Estimates, from a fitted model

Columns: ML-estimated thermal conductivity κ [W/(cm K)]; ML-estimated highest phonon frequency ω_max [cm⁻¹]; ML-estimated atomic volume [Å³]; ML-estimated formation enthalpy [eV per atom]; ML-estimated Debye temperature θ_D [kelvins]
Sr4ErB3O10 | 0.0156 1335 13.47 -3.25 410
SbBr5 | 0.0079 270 36.6 -0.47 110
PdBiOCl2 [Cmcm, No. 63] | 0.0107 629 20.0 -0.94 190
Tl0.96K0.04AgSe | 0.00242 165 25.2 -0.27 130
GaP2 | 0.075 443 18.94 -0.36 410
Cu2Pd | 2.15 235 12.80 -0.11 310
Fe1.02Te0.61Se0.39 | 0.0306 263 20.4 -0.22 200
K6Ag2Bi3 | 0.0084 199 39.5 -0.39 130
SiZn6O8 | 0.060 816 11.71 -2.07 440
Sr0.95Ca0.05SiN2Sm0.02O0.03 | 0.0355 1071 13.62 -1.47 500
RbC12BrCl12 | 0.0133 1389 20.2 -0.25 180
Li3SO4F [I4/mcm, No. 140] | 0.0209 1242 10.39 -2.36 520
NdO5 [Cmcm, No. 63] | 0.0178 1189 14.28 -1.59 300
Rb4Sb6Si | 0.0067 379 39.2 -0.39 140
TaCu2RhO6 | 0.0370 764 10.86 -1.61 390
Cu2IrO4 | 0.060 705 10.95 -0.79 320
BaCr4O7 | 0.0316 694 11.27 -2.53 510
LaZn2P2 | 0.0314 311 20.6 -0.90 340
LiLaNb2O7 | 0.0140 927 12.87 -3.09 430
Li2DyZn8Sb7 | 0.0152 269 23.3 -0.35 230
As3Ni | 0.162 292 17.59 -0.19 330
BaGa6Sn2S13 | 0.0089 412 23.6 -1.00 270
NdSbPt | 0.0211 160 24.0 -1.25 240
Fe0.2Mn0.8Se | 0.0223 246 23.3 -0.72 200
BaErFe2AgS5 | 0.0099 357 21.9 -1.33 250
B3As4Pd | 0.229 660 14.31 -0.15 440
SiGeTe3 [R-3, No. 148] | 0.0118 500 29.9 -0.15 170
Pr2Ti2O7 [Fd-3m] | 0.0186 761 12.42 -3.62 520
Zn2Si0.97Ge0.03 | 0.067 291 17.33 -0.06 400
LiY0.86Er0.14F4 [I41/a, No. 88] | 0.0477 479 11.96 -4.05 420
Cr1.18CuSn0.82S4 | 0.0135 381 18.50 -0.69 310
YbCuSb2 | 0.152 180 22.4 -0.63 200